A fitted model's guesses for real and hypothetical materials (not simulated directly):

compound & symmetry & method & remark & result \\
\hline
Al2In3GaPd18 & R-3m & ML-r2SCAN meta-GGA & - & DOS at the Fermi level 0.651 per eV per atom \\
In1 Rh3 Sc2 Zr1 & No. 65 & ML-r2SCAN meta-GGA & - & unscreened Drude ħω_p 3.73 eV \\
Co1 Cu2 In2 Pd1 Ta2 & No. 115 & ML-r2SCAN meta-GGA & probably metallic, and in good metals electrons carry most of the heat & glass limit of κ$_{lat}$ 0.778 W/(m K) \\
Hf1 O6 Sn2 & No. 31 & ML-r2SCAN meta-GGA & - & elastic modulus (E) 254 GPa \\